# Surrogate-model predictions (not simulated directly)

PbCu2GeS4 (Pmn21) by ML-GW (G0W0 from HSE06) => estimated VBM–CBM gap 1.8 eV
Al4Tm2O9 (P-3c1) by an ML model of an optimally tuned hybrid with spin-orbit coupling (remark: 4f levels left out) => estimated VBM–CBM gap 8.1 eV
Mg7Sr6Cl26 (C2/m) by ML-HSE06 => estimated VBM–CBM gap 6.5 eV
AgSe2O4·3H2O (Pcca) by ML-HSE06 => estimated VBM–CBM gap 3.0 eV
In2Ir4CaGe4 (I-42m) by ML-HSE06 => estimated VBM–CBM gap 0.4 eV
V2La3O10 (C2/m) by ML-HSE06 => estimated VBM–CBM gap 2.0 eV
Tl2TcBr6 (P-31m) by ML-HSE06 => estimated VBM–CBM gap 2.0 eV
C12H15ClO3S (C2) by ML-DD-r2SCANH with spin-orbit coupling => estimated VBM–CBM gap 6.8 eV